A fitted model's guesses for materials that may not exist:

ML-r²SCAN gives YIn3 on O-terminated diamond(110) an interfacial energy of -1.76 J/m².
ML-r²SCAN gives the HfOs/Si(111) interface an interfacial energy of 0.98 J/m².